# Values estimated by a neural network (not calculations)

Calculations on a single copper impurity atom in Ag with ML-DFT (r2SCAN) yield an enthalpy of solution from the pure element of 0.42 eV. Calculations on a-SiO2/(Ca,Li)Ox/a-HfO2 (Ca:Li = 75:25 in the interlayer) with ML-DFT (r2SCAN) (remark: a learned potential made the glass; this method failed a lab check; the HfO2 is largely crystalline) yield a ΔVth of -0.874 V.